Estimates, from a fitted model

# ML-estimated lattice constant c [Å]; ML-estimated Debye characteristic temperature [K]
P4/ncc SrCa4Co2N4 is 9.4 381
BiOsNO (No. 129) is 8.4 232
K₀.₂₅Rb₀.₇₅TcO₄ (No. 88) is 14.0 210
PrH₀.₉₂I₁.₆Cl₀.₄ (No. 194) is 16.3 174
Sr₂CoO₂F₂ (No. 139) is 14.1 395
Ti₀.₉₄Nb₀.₁₅₀₉Ru₀.₀₀₃₁Al₀.₉₀₆ (No. 123) is 8.3 505
Co₈Cl₃O₁₀ (No. 139) is 10.9 356
DyFe₃(YO₃)₄ (No. 155) is 11.7 495
P6/mmm Hf0.9Ta0.1B2 is 4.37 688
R-3m Rb4CdP2 is 30.0 152
Ca₀.₂V₁.₈O₃ (No. 167) is 14.4 618
Sr₃La₂P₆H₆O₁₈ (No. 148) is 10.6 371
Si₃Ni₂S₃ (No. 148) is 13.2 457
Ag₂Ti₂Ru₂O (No. 139) is 9.4 286
YbRh₁.₉₅Fe₀.₀₅Si₂ (No. 139) is 10.0 337
R-3 LiRuO3 is 13.8 463